## Ca2RhGa7 intermetallic [P-4m2]
ML-r²SCAN results
colour CIELAB (L*): 82

## SmRhBi intermetallic [Pnma]
ML-r²SCAN results
colour CIELAB (L*): 71

## SrScSn4 intermetallic [P6/mmm]
ML-r²SCAN results
colour CIELAB (L*): 81

## TiPd4 intermetallic [I4/m]
ML-r²SCAN results
colour CIELAB (L*): 84